Compound; Symmetry; Case; Method; Result
Sr5Sn2P6; Pbam; -; ML-r2SCAN+rVV10; mean lattice thermal conductivity with one isotope of each element at 300 K by the Boltzmann equation in r2SCAN 3.1 W/(m K)
C4H10N4O6; P21/c; -; ML-r2SCAN+rVV10; mean lattice thermal conductivity with one isotope of each element at 300 K by the Boltzmann equation in r2SCAN 2.2 W/(m K)
CsNa3Ti2Ni2O8; P-1; at 300 K; ML-r2SCAN+rVV10; isotopically pure lattice thermal conductivity 3.2 W/(m K)
Ba5In2Se8; P42/mnm; -; ML-r2SCAN+rVV10; mean lattice thermal conductivity with one isotope of each element at 300 K by the Boltzmann equation in r2SCAN 0.7 W/(m K)
AcPdTeO6; P-31c; at 300 K; ML-r²SCAN; isotopically pure lattice thermal conductivity 6 W/(m K)
Mg4ZnSe5; Cmc21; temperature: 300; ML-r²SCAN; mean lattice thermal conductivity with one isotope of each element at 300 K by the Boltzmann equation in r2SCAN 12 W/(m K)
Ag2Li2B2O5; Cmcm; at 300 K; ML-r²SCAN; isotopically pure lattice thermal conductivity 2.3 W/(m K)
Sr2AlGeAs; Cmm2; at 300 K; ML-r2SCAN+rVV10; isotopically pure lattice thermal conductivity 2.8 W/(m K)
CaCoRh4O8; F-43m; at 300 K; ML-r2SCAN+U; isotopically pure lattice thermal conductivity 22 W/(m K)
RbCo(TeO3)2; P21/m; -; ML-r²SCAN; mean lattice thermal conductivity with one isotope of each element at 300 K by the Boltzmann equation in r2SCAN 1.4 W/(m K)
UTl2ReO7; P3221; at 300 K; ML-r²SCAN; isotopically pure lattice thermal conductivity 0.8 W/(m K)
NaAlSe2; I-42d; -; ML-r²SCAN; mean lattice thermal conductivity with one isotope of each element at 300 K by the Boltzmann equation in r2SCAN 1.4 W/(m K)
AcBeH5; R-3c; at 300 K; ML-r²SCAN; isotopically pure lattice thermal conductivity 6 W/(m K)
LaY2BiSe3O3; P63/mmc; at 300 K; ML-r2SCAN+rVV10; isotopically pure lattice thermal conductivity 4 W/(m K)
BiMn(SnO3)2; P-1; at 300 K; ML-r2SCAN+U; isotopically pure lattice thermal conductivity 3.1 W/(m K)
Ca2MoCl4O11; Pcca; at 300 K; ML-r2SCAN+rVV10; isotopically pure lattice thermal conductivity 1.4 W/(m K)
Ca3SbScO3; P23; at 300 K; ML-r²SCAN; isotopically pure lattice thermal conductivity 2.5 W/(m K)
CeTe3O8; Cccm; at 300 K; ML-r²SCAN; isotopically pure lattice thermal conductivity 2.1 W/(m K)
KNaLa2Ag(BO3)3; Ima2; at 300 K; ML-r²SCAN; isotopically pure lattice thermal conductivity 1.3 W/(m K)
PbTiO3; P21/c; -; ML-r²SCAN; mean lattice thermal conductivity with one isotope of each element at 300 K by the Boltzmann equation in r2SCAN 2.1 W/(m K)
Sr3Ge2Sb4; Pc; temperature: 300; ML-r²SCAN; mean lattice thermal conductivity with one isotope of each element at 300 K by the Boltzmann equation in r2SCAN 1.3 W/(m K)
Li2La2Ti3O10; I4/mmm; at 300 K; ML-r²SCAN; isotopically pure lattice thermal conductivity 3 W/(m K)
Si2GeSb4S11; Cmcm; at 300 K; ML-r2SCAN+rVV10; isotopically pure lattice thermal conductivity 0.9 W/(m K)
Li2ZnGeS4; Pmn21; -; ML-r²SCAN; mean lattice thermal conductivity with one isotope of each element at 300 K by the Boltzmann equation in r2SCAN 9 W/(m K)